Machine-learning estimates, not calculations

| Compound | Functional | Work of separation [J/m^2] |
|---|---|---|
| CuCl(111)A (F-43m)/CaF₂(111) (Fm-3m) | ML-estimated r²SCAN+rVV10 | 0.31 |